Machine-learning estimates, not calculations

ML-predicted r2SCAN+rVV10 gives the scheelite CaWO4(112)/hexagonal Sr3GaN3(0001) interface a W_sep of 0.8 J/m^2.
ML-predicted r2SCAN+rVV10 gives Pm-3m BaNbO3(100) on F-43m BAs(100) (remark: this method failed a lab check: work of separation) a W_sep of 2 J/m^2.
ML-predicted r2SCAN+rVV10 gives the rutile IrO2(110)/cubic LaSe(100) interface a W_sep of 3.7 J/m^2.
ML-predicted r2SCAN+rVV10 gives the orthorhombic HfSi2(021)/cubic MgS(100) interface (remark: this method failed a lab check: work of separation) a W_sep of 0.4 J/m^2.
ML-predicted r2SCAN+rVV10 predicts that Immm V3B4(001) on Pm-3m ThRh3(110) has a W_sep of 5.4 J/m^2.
ML-predicted r2SCAN+rVV10 predicts that Pbam Ru5Si3(010) on Pm-3n V3Sn(100) has a W_sep of 4.2 J/m^2.
ML-predicted r2SCAN+rVV10 predicts that Fm-3m Li3Sb(111) on I4/mmm Pr2O2Te(101) has a W_sep of 0.9 J/m^2.
ML-predicted r2SCAN+rVV10 gives the cubic RbI(100)/cubic LaAlO3(110) interface a W_sep of 0.3 J/m^2.
ML-predicted r2SCAN+rVV10 predicts that a film of Pb(001) on TiAl-terminated antiperovskite-structured Ti3AlN(001) (remark: this method has passed no lab check, and failed one on pairs that react) has a W_sep of 1.5 J/m^2.
ML-predicted r2SCAN+rVV10 predicts that Fm-3m Ag(110) on Pm-3m MgAg(110) has a W_sep of 2 J/m^2.
ML-predicted r2SCAN+rVV10 gives the rock-salt InTe(100)/rock-salt ThSe(100) interface a W_sep of 1.3 J/m^2.
ML-predicted r2SCAN+rVV10 predicts that C2/m SrBi2O4(100) on Fm-3m NaBr(110) has a W_sep of 0.3 J/m^2.
ML-predicted r2SCAN+rVV10 gives the TiSi2(111) [Fddd]/trigonal TiTe2(0001) interface a W_sep of 0.5 J/m^2.
ML-predicted r2SCAN+rVV10 gives the monoclinic Co2Al9(001)/cubic FeCo(110) interface a W_sep of 3.9 J/m^2.
ML-predicted r2SCAN+rVV10 gives the C49 ZrSi2(021)/cubic Ir(111) interface a W_sep of 4.7 J/m^2.
ML-predicted r2SCAN+rVV10 predicts that the hexagonal VB2(10-11)/hexagonal Ru(10-11) interface has a W_sep of 4.6 J/m^2.